Rough figures, taken from calculations and perturbed at random.

For migration of the Cd(Mg)–Vac(Mg) pair in MgO (2- charge state), the approximate HSE06 energy barrier for three-dimensional migration is about 1.99 eV.
[approximate HSE06] The migration barrier along [1 0 0] for C migration by the vacancy mechanism in ZrSiO4 (I41/amd, zircon-type, on O's site, paired with a vacancy of O, charge 0) (remark: In r2SCAN a form with the empty site further from the guest, or the host further rearranged, lies up to 0.8 eV below the lowest compact form) is 1.9 eV.
Evaluating the E_mig within the (0 0 1) plane for Cl migration by the interstitial mechanism in BeO (P63mc, wurtzite, charge +1) with approximate HSE06 gives about 2.29 eV.
The value we adopt for the approximate HSE06 migration barrier along [0 0 1] of In interstitial migration in α-quartz GeO2 (1+ charge state) (remark: The lowest form's or the saddle's largest moves, in the smaller cell and then in HSE06, add up to over 0.8 Å, so HSE06's value is less sure) is about 0.57 eV.
In approximate HSE06, the migration barrier along [0 0 1] associated with migration of the Ta(Zr)–Vac(Zr) pair in monoclinic ZrO2 (3- charge state) is 3.6 eV.
Approximate r2SCAN migration energy barrier E_mig (for transport at least along [0 0 1]) for As interstitial migration in α-quartz GeO2 (1- charge state): 1.69 eV.
For Sn interstitial migration in garnet Y3Al5O12 (4+ charge state) (remark: r2SCAN's barrier changed by -0.30 eV from the smaller supercell to the larger, so it may not be converged in the cell's size; In r2SCAN a form with the displaced host atom further from the guest, or the host further rearranged, lies up to 0.2 eV below the lowest compact form), the energy barrier for three-dimensional migration expected from approximate HSE06 is about 1.81 eV.
Modelling migration of the Ti(Ca)–Vac(Ca) pair in fluorite-type CaF2 (neutral charge state) with approximate HSE06, one finds that the energy barrier for three-dimensional migration is about 1.4 eV.
The entry for Br interstitial migration in GaSb (1- charge state) (remark: In r2SCAN, at the highest saddle, a mostly filled level lies 0.26 eV above the host's conduction edge, so with that method's gap the defect may not hold this charge there) records the approximate HSE06 energy barrier for three-dimensional migration as 0.93 eV.
The table lists the approximate r2SCAN energy barrier for three-dimensional migration for Al interstitial migration in bixbyite In2O3 (3+ charge state) as about 1.51 eV.
What does approximate HSE06 give for the energy barrier for three-dimensional migration of Li interstitial migration in tetragonal SrTiO3 (1+ charge state)? 0.46 eV.
For the migration barrier along [0 1 0] of Pt interstitial migration in θ-Al2O3 (neutral charge state), approximate r2SCAN yields about 1.8 eV.
Q: What is the approximate HSE06 E_mig within the (1 0 0) plane for migration of the N(O)–Vac(O) pair in monoclinic ZrO2 (1+ charge state)? A: 2.26 eV.
[approximate r2SCAN] The energy barrier for three-dimensional migration for Zn migration by the interstitial mechanism in Y2O3 (Ia-3, bixbyite, charge +2) is 0.88 eV.
Our approximate HSE06 estimate of the E_mig within the (0 0 1) plane for K interstitial migration in bulk 2H-MoS2 (1+ charge state) (remark: r2SCAN's barrier changed by -0.35 eV from the smaller supercell to the larger, so it may not be converged in the cell's size) is about 1.22 eV.
